Machine-learning estimates, not calculations

estimated r2SCAN+rVV10 predicts that cubic ScSb(100) with an orthorhombic RuB2(110) overlayer has a work of separation W_sep of 1.94 J m-2.